- ML h-BN contacted by TiC(100): ML-r2SCAN+rVV10 with HSE06 band edges (remark: this method failed a lab check) φ_Bn 3.08 eV
- ML WSSe (Se side down) contacted by NbSe2: ML-r2SCAN+rVV10 with HSE06 band edges (remark: this method failed a lab check) φ_Bn 1.97 eV